Estimated by a model fitted to DFT

* Fm3̄m Ir(100)/Fd3̄m HfMo₂(111): ML-r²SCAN+rVV10 interfacial work of separation 6.74 J m-2
* Fm-3m Ir(100) on Fm-3m ScSb(100): ML-r²SCAN+rVV10 interfacial work of separation 3.4 J m-2
* Pnma YAlO3(110) on P-31m PbSb2O6(11-20): ML-r²SCAN+rVV10 interfacial work of separation 2.58 J m-2
* P3̄m1 SrMg₂Bi₂(0001)/I4̄2d AgInS₂(110): ML-r²SCAN+rVV10 interfacial work of separation 0.89 J m-2
* R3m KNO3(11-20) on P-3m1 HfS2(0001): ML-r²SCAN+rVV10 interfacial work of separation 0.25 J m-2
* P6/mmm SrAg₅(0001)/P6₃mc MoN(112̄0): ML-r²SCAN+rVV10 interfacial work of separation 2.53 J m-2
* Pm3̄m ScRh₃(100)/Pa3̄ RuS₂(100): ML-r²SCAN+rVV10 (remark: this method failed a lab check: work of separation) interfacial work of separation 3.09 J m-2
* Cmcm V2B3(010) on P6/mmm ThNi2(0001): ML-r²SCAN+rVV10 interfacial work of separation 5.53 J m-2
* P6/mmm AlB₂(0001)/I4/mcm Co₂B(101): ML-r²SCAN+rVV10 interfacial work of separation 4.37 J m-2
* P21/m HfTe3(001) on R-3m Pt3Te4(0001): ML-r²SCAN+rVV10 interfacial work of separation 0.36 J m-2
* Pa3̄ PdAs₂(111)/P3̄m1 Ge₂Sb₂Te₅(0001): ML-r²SCAN+rVV10 (remark: this method failed a lab check: work of separation) interfacial work of separation 0.84 J m-2
* R3̄m PdCoO₂(011̄2)/I4₁/a SrZnF₄(101): ML-r²SCAN+rVV10 (remark: this method failed a lab check: work of separation) interfacial work of separation 1.12 J m-2
* Fm3̄m Na₂Te(111)/Fm3̄m SnF₃(100): ML-r²SCAN+rVV10 interfacial work of separation 0.46 J m-2
* P6/mmm AlB₂(0001)/P6₃/mmc NiSb(101̄0): ML-r²SCAN+rVV10 interfacial work of separation 1.24 J m-2
* Pnma NiSi(011)/P6₃/mmc Pt₂Si₃(0001): ML-r²SCAN+rVV10 interfacial work of separation 2.59 J m-2
* Im3̄m Cs(110)/P6̄m2 ZrTe(112̄0): ML-r²SCAN+rVV10 interfacial work of separation 0.55 J m-2
* Pm3̄m SmRh(100)/P1̄ HfZrO₄(001) [baddeleyite (001)]: ML-r²SCAN+rVV10 (remark: this method failed a lab check: work of separation) interfacial work of separation 2.09 J m-2
* Fd3̄m YNi₂(111)/Fm3̄m ZrO₂(111): ML-r²SCAN+rVV10 (remark: this method failed a lab check: work of separation) interfacial work of separation 1.99 J m-2
* P6₃/mmc Ti₃SiC₂(101̄2)/Fm3̄m SrS(100): ML-r²SCAN+rVV10 (remark: this method failed a lab check: work of separation) interfacial work of separation 0.65 J m-2
* I4/mmm Sm₂O₂Te(101)/Cmcm Sr₂Ta₂O₇(010): ML-r²SCAN+rVV10 interfacial work of separation 1.05 J m-2
* I4₁/amd Sn(100)/Fddd InOF(100): ML-r²SCAN+rVV10 (remark: this method failed a lab check: work of separation) interfacial work of separation 1.08 J m-2
* Pm-3m LaCd(110) on Fd-3m ZnAl2O4(110): ML-r²SCAN+rVV10 (remark: this method failed a lab check: work of separation) interfacial work of separation 1.6 J m-2
* P6₃/mmc LaSeF(101̄2)/P6̄2m CaAgAs(101̄0): ML-r²SCAN+rVV10 interfacial work of separation 1.28 J m-2
* P6₃/mmc Ru(0001)/I4/mcm W₅Si₃(101): ML-r²SCAN+rVV10 interfacial work of separation 5.38 J m-2